AgSbO$_2$ (C2, no. 5); ML-r2SCAN (remark: without LO-TO splitting); ω$_{max}$(Γ): 696 cm^-1